Estimates, from a fitted model

Table. ML-estimated bulk modulus [GPa].
Zn0.8Mn0.2Se, 61
Mn2Ni7, 160
Ti3Si0.79Ge0.21C2, 180
EuOGe3, 67
C2Sc3, 110
Cl3FeO12, 25
O15Pb6S2SiSr, 47
Mn2Sb0.84Sn0.16, 61
Mn7N3, 140
InLiO7V2, 65
Gd5Sn3, 57
CaFeGe2O6, 110
Mn3Sb2, 43
NbO3, 110
Si0.5562In0.3708Te, 27
Fe1.9Ge1.1O4, 160
CaF3Na, 57
Ba0.92Ta4Sb7.75Si4.25 (Im-3, no. 204), 90
GaO4V, 110
MgHo2NiS5, 76
CrErSb3, 79
Ba0.92Ni4Sb2.8Sn9.2, 80
Ba3MoTa0.05Nb0.95O8.5, 69
Ba2Ge2MgS7 (C2/c, no. 15), 39
CeSe4Si (I4_1/amd, no. 141), 47
AsMgRh, 120
BaAsSe, 36
PrB5.88O0.12, 170
La2Ni0.8Co0.2O4.13, 130
Eu2O10Sn2W, 160
Lu0.96O0.04Ni5, 160
CaN0.728P0.182, 68